Estimated by a model fitted to DFT

Compound  Symmetry  Case  Functional  Remark  Result
wurtzite AlN  P63mc  Be on the Al sublattice adjacent to the W-on-Al substitution  estimated HSE06  shallow levels aren't counted  distance of the -1/-2 level below the conduction band 0.19 eV
C  Fd-3m  P on C's site next to Se on C's site  ML-HSE06  shallow levels aren't counted  depth of the +1/0 level below the CBM 1.71 eV